Values estimated by a neural network for possibly hypothetical materials (not simulated directly):

Calculations on O14Se2Te2Y2Zn [P-1] with ML-r2SCAN meta-GGA yield a shear modulus of 28.0 GPa.
Calculations on MgO4Rh2 [I41md] with ML-r2SCAN+U yield a shear modulus of 63 GPa.
With ML-r2SCAN meta-GGA, we obtain for KCa4P2Br3 [Immm] a shear modulus of 19.8 GPa.
Calculations on O8PTaY2 [I-4m2] with ML-r2SCAN meta-GGA yield a shear modulus of 56 GPa.
With ML-r2SCAN meta-GGA, we obtain for Ti6Ru6OsAl [R-3m] a shear modulus of 124 GPa.
With ML-r2SCAN meta-GGA, we obtain for GaS6Sc3 [R3] a shear modulus of 32.4 GPa.
With ML-r2SCAN+rVV10, we obtain for Ba2FeMo2PtTe2 [P-1] a shear modulus of 24.6 GPa.
Calculations on AgAsLa [P63/mmc] with ML-r2SCAN+rVV10 yield a shear modulus of 40.8 GPa.
Calculations on Ba5CaO12Te2 [I41/a] with ML-r2SCAN+rVV10 yield a shear modulus of 52 GPa.
With ML-r2SCAN+rVV10, we obtain for Bi3LaLi3Sr2 [P63/mcm] a shear modulus of 28.3 GPa.
With ML-r2SCAN meta-GGA, we obtain for Bi7Pd5 [C2/m] a shear modulus of 16.7 GPa.
With ML-r2SCAN meta-GGA, we obtain for HfMo2V3 [P4/mmm] a shear modulus of 47.5 GPa.
Calculations on Mn2Pd8Ti [C2/m] with ML-r2SCAN meta-GGA yield a shear modulus of 58 GPa.
Calculations on As6BaO11Ra [P-1] with ML-r2SCAN meta-GGA yield a shear modulus of 14.7 GPa.
With ML-r2SCAN meta-GGA, we obtain for Cr24Cu7Sb2Ru24W7 [P4/mbm] a shear modulus of 116 GPa.
Calculations on BaSr6Al [Amm2] with ML-r2SCAN meta-GGA yield a shear modulus of 7.1 GPa.